Estimates from a network trained on simulations for real and hypothetical materials (not simulated directly).

Sr$_{2}$MgAg$_{3}$Bi$_{4}$ (space group P$\bar{4}$m2)
functional: ML-r²SCAN+rVV10
colour CIELAB (L*): 73.1

MoPd$_{6}$In$_{5}$ (space group P321)
functional: ML-r²SCAN
colour CIELAB (L*): 80.4

La4CrNi (space group R-3m)
functional: ML-r²SCAN+rVV10
colour CIELAB (L*): 80.2

NiPtAgSn (space group I$\bar{4}$m2)
functional: ML-r²SCAN
colour CIELAB (L*): 77.0

Sr4NiAl3 (space group Pmm2)
functional: ML-r²SCAN
colour CIELAB (L*): 76.4

Si$_{2}$Sb$_{3}$Sn (space group C2/c)
functional: ML-r²SCAN
colour CIELAB (L*): 77.4

Sr$_{2}$RhSe (space group P2$_{1}$/m)
functional: ML-r²SCAN+rVV10
colour CIELAB (L*): 66.2

Hf$_{3}$Co (space group Pm$\bar{3}$n)
functional: ML-r²SCAN
colour CIELAB (L*): 82.7

CaRuRhAs$_{2}$ (space group I$\bar{4}$m2)
functional: ML-r²SCAN
colour CIELAB (L*): 74.6

MgZr$_{5}$Zn$_{6}$ (space group Immm)
functional: ML-r²SCAN
colour CIELAB (L*): 78.2

Pt6SnBi (space group I4/mmm)
functional: ML-r²SCAN
colour CIELAB (L*): 82.5

Ba$_{15}$LuNp$_{4}$S$_{5}$O$_{18}$ (space group R$\bar{3}$m)
functional: ML-r²SCAN
colour CIELAB (L*): 40.4

Zr$_{4}$CGeS$_{2}$ (space group P$\bar{3}$m1)
functional: ML-r²SCAN
colour CIELAB (L*): 75.1

Be3TiN3 (space group C2/m)
functional: ML-r²SCAN
colour CIELAB (L*): 46.6

K$_{2}$Co$_{7}$Sn$_{6}$Pd$_{2}$Pt$_{6}$ (space group I$\bar{4}$)
functional: ML-r²SCAN
colour CIELAB (L*): 77.9

La$_{2}$Ru$_{3}$ (space group Cmce)
functional: ML-r²SCAN
colour CIELAB (L*): 81.3